# Machine-learning estimates for materials that may not exist (not calculations)

[ML-r²SCAN with HSE06 band edges] c-BN (001)–CaBi₂ interface (remark: this method failed a lab check): E_c − E_F at the interface = 3.28 eV